According to ML-HSE06, SrPdTe (space group No. 198) has an estimated Eg^SOC of 0.7 eV.